# Neural-network predictions for possibly hypothetical materials (not calculations)

Calculations on PdAs2 on Si(110) with ML-r2SCAN with HSE06 band edges (remark: this method failed a lab check) yield an Ec − EF at the interface of 0.60 eV.
Calculations on TcH2Br6 (C2/c) with ML-r2SCAN+rVV10 yield a hole effective mass of 6.6 m₀.
With ML-r2SCAN+U, we obtain for NiSr3Te4O12 (P4/nmm, #129) an electron effective mass m* of 1.59 m₀.
With ML-HSE06 + spin-orbit coupling, we obtain for the aluminum antimonide–In0.5625Ga0.4375As0.0625P0.9375 heterointerface on a (001) GaAs substrate (remark: this method failed a lab check) a ΔEc (In0.5625Ga0.4375As0.0625P0.9375 relative to AlSb) of 0.10 eV.
With ML-DFT-HSE06, we obtain for Sb on Sn's site in Al4SnO7 (Pmn21) (remark: further charges may be stable) a (+1/0) defect level above the top of the valence band of 3.11 eV.
Calculations on Al0.49La0.29Hf0.13Si0.09O0.89N0.48 glass with ML-r2SCAN with HSE06's shift (remark: a learned potential made the glass; this method failed a lab check) yield a predicted optical band gap (Tauc) of 4.09 eV.
With ML-r2SCAN with HSE06 band edges, we obtain for K on Ba's site in BaZnTi2O6 (C2/c) (remark: further charges may be stable) a (0/-1) defect level above the top of the valence band of 1.00 eV.
Calculations on bilayer ScPS4 with ML-r2SCAN+rVV10 (remark: this method failed a lab check) yield a work of separation of 0.229 J m⁻².